Approximate values from a learned model for materials that may not exist (not simulated directly)

a-SiO₂/a-HfO₂ heterostructure with a ternary oxide interlayer of 50 cation% C and 50 cation% Pr; ML-DFT-r2SCAN (remark: a learned potential made the glass; this method failed a lab check; the HfO2 is largely crystalline); ΔV_T: -0.567 V
HfSi2NiP3 (space group P63/m); ML-DFT-r2SCAN; predicted band gap E_g: 0.00 eV
Ba₃VBS₇ (space group Pnma); ML-r2SCAN+rVV10; hole effective mass: 1.63 m₀
P4/mmm CuAu(001) on Pm-3m HfIr3(111); ML-r2SCAN+rVV10 (remark: this method failed a lab check); work of interfacial separation: 4.41 J/m^2
AgScBr4 (space group Cmmm), Mg on Sc's site; an ML model of the study of a defect (r2SCAN, against HSE06's band edges) (remark: further charges may be stable); mid-gap defect formation energy in the most favourable chemical-potential limit: -0.10 eV
Zn₃V₂O₈ (zinc orthovanadate) (space group P2₁/c), v_Zn migration, ion charge: 2, path: the easiest; ML-HSE06 on a learned potential's paths; migration energy ΔE_m: 0.79 eV
Cd₂Mg₂Ta₂O₉ (space group P3̄c1); ML-DFT-r2SCAN; shear modulus G: 64 GPa
Ba₂Tm₂V₂SnO₁₂ (space group C2/c); ML-GW (G₀W₀@r2SCAN) (remark: 4f levels left out); predicted band gap E_g: 5.39 eV